Machine-learning estimates for real and hypothetical materials (not first-principles results):

| formula | symmetry | case | method | remark | result |
|---|---|---|---|---|---|
| BiGaSe3 | Cmc2_1, No. 36 | - | ML-r2SCAN shifted to the HSE06 gap + spin-orbit coupling | - | threshold energy for direct absorption of 1 per micrometer 1.45 eV |
| Mn2Zn2H21C26N5O3 | C2/c | - | ML-DFT (r2SCAN) | - | r2SCAN band gap without spin-orbit coupling 2.40 eV |
| B4O5F2 | C2/m, No. 12 | - | ML-r2SCAN+rVV10 | - | splitting of the top two valence bands 0.153 eV |
| Co2O3F | Pnnm, No. 58 | - | ML-r2SCAN+U | - | minimum phonon thermal conductivity 2.05 W m⁻¹ K⁻¹ |
| HfO2 | P2_1/c, No. 14 | Al_Hf defect | ML-r2SCAN with HSE06 band edges | further charges may be stable | transition level ε(0/-1) measured down from the CBM 4.64 eV |
| CuYPd4Co8 | F-43m, No. 216 | - | ML-DFT (r2SCAN) | - | volume per atom 13.5 Å³/atom |
| α-Np | - | (001) surface plane | ML-DFT (r2SCAN) | - | mean in-plane tensile surface stress 1.98 N/m |
| Mn2Ni5TeS4O22 | P-1, No. 2 | - | ML-r2SCAN+U | - | logarithmic derivative of the magnetic moment with respect to volume 0.04 |